Values estimated by a neural network for materials that may not exist (not first-principles results):

With ML-r2SCAN+rVV10, we obtain for CrOCl (chromium(III) oxide chloride) (Pmmn) (temperature: 300 K) an isotopically pure lattice thermal conductivity of 29.8 W/(m K).
With ML-r2SCAN+rVV10, we obtain for Li3NpS4 (P2/c) a mean lattice thermal conductivity with one isotope of each element at 300 K by the Boltzmann equation in r2SCAN of 1.85 W/(m K).